A fitted model's guesses for materials that may not exist (not first-principles results)

Compound	Symmetry	Case	Method	Remark	Result
NaLuGeS4	P-1	temperature: 300 K	ML-DFT-r2SCAN	-	monoisotopic lattice thermal conductivity 1.07 W/mK
Mg2V2Zn4O11	Pc	-	ML-DFT-r2SCAN	-	effective hole mass 5.4 mₑ
Nb5Ru6Pd	Immm	-	ML-DFT-r2SCAN	-	shear elastic modulus 82 GPa
RbBr(100) on a ZnP2(001) substrate, lattice match 2	-	-	ML-r2SCAN+rVV10 with HSE06 band edges	-	valence band lineup (film measured from the substrate) -2.45 eV
trigonal La2O3(0001) covered by ErSb(100)	-	-	ML-r2SCAN+rVV10 with HSE06 band edges	this method failed a lab check; 4f levels left out	electron injection barrier 1.70 eV
FePdF4	P21/c	-	ML-r2SCAN+U	-	ΔEf -2.00 eV atom⁻¹
GeNb2O6	C2/c	Mn on Nb's site	an ML model of the study of a defect (r2SCAN, against HSE06's band edges, with one trapped carrier's self-interaction removed)	further charges may be stable	defect formation energy for a midgap Fermi level, minimized over the allowed atomic chemical potentials 0.69 eV
SrPdFeIn5	Imm2	-	ML-DFT-r2SCAN	-	estimated bandgap energy 0.00 eV
CsRbHg2Bi2Se6	Cmcm	-	ML-DFT-HSE06	-	electronic part of the relative permittivity (εel) 8.2
BiInTeO6	P2	-	ML-DFT-r2SCAN	-	electronic part of the relative permittivity (εel) 4.83
TiSi2	Pmna	silicon vacancy migration, path: the easiest	ML-r2SCAN on a learned potential's paths	-	Em 0.31 eV
ordered Rb1.5Na0.5BeF4	P-3m1	-	ML-DFT-r2SCAN	-	electron effective mass 0.55 mₑ